The (0001) surface of In4 S3 Te3 [R3̄m] was studied in ML-r2SCAN+rVV10, where its ionisation energy equals 6.07 eV.

Within ML-r2SCAN+rVV10, the (001) surface of Ag1 Cd1 I1 Te1 [Pmma] is found to have an ionisation energy of 5.81 eV.

The (11-1) surface of Al8SiO14 [Cm] was studied in ML-r²SCAN, where its ionisation energy equals 7.48 eV.

The (100) surface of Cs2Cd2O3 [C2/m] was studied in ML-r2SCAN+rVV10, where its ionisation energy equals 2.54 eV.

Within ML-r²SCAN, the (001) surface of Ge2 O7 Tl2 [P2₁/c] is found to have an ionisation energy of 7.67 eV.

Within ML-r²SCAN, the (001) surface of C3 Ca2 Mg1 O9 [P2₁2₁2₁] is found to have an ionisation energy of 6.57 eV.

Within ML-r2SCAN+rVV10, the (010) surface of cesium mercury selenide (Cs₂HgSe₂) [Ibam] is found to have an ionisation energy of 3.61 eV.

The (11̄0) surface of Bi2 Ca2 K1 La2 O13 Sb1 [P1] was studied in ML-r²SCAN, where its ionisation energy equals 5.17 eV.